Machine-learning estimates, not calculations

Si-I, N interstitial next to a Fe interstitial / ML-hybrid DFT (HSE06) / binding energy (energy released on pairing) for EF = Ev + Eg/2: 1.29 eV
alpha-Al₂O₃, Na interstitial next to a N interstitial / estimated hybrid DFT (HSE06) / binding energy (energy released on pairing) for (Nᵢ–Naᵢ)⁰ from Nᵢ⁻¹ + Naᵢ⁺¹: 0.95 eV
4H-SiC, Ru incorporated on the C sublattice next to P incorporated on the C sublattice / ML-estimated hybrid DFT (HSE06) / binding energy (energy released on pairing) for (P_{C}–Ru_{C})⁺¹ from P_{C}⁺¹ + Ru_{C}⁰: 0.05 eV
monoclinic HfO₂, Hf-site vacancy next to Fe incorporated on the Hf sublattice / ML-predicted hybrid DFT (HSE06) (remark: shallow levels aren't counted) / ε(-5/-6) − Ev: 4.31 eV
w-AlN, Sc incorporated on the Al sublattice next to Cd incorporated on the Al sublattice / surrogate hybrid DFT (HSE06) / binding energy (energy released on pairing) for EF = Ev + Eg/2: 0.03 eV
HfZrO4 (Pc), Ga on Zr's site next to La on Zr's site, an ordered alloy / ML-predicted hybrid DFT (HSE06) / binding energy (energy released on pairing) for (Ga_{Zr}–La_{Zr})⁺² from Ga_{Zr}⁺¹ + La_{Zr}⁺¹: 1.1 eV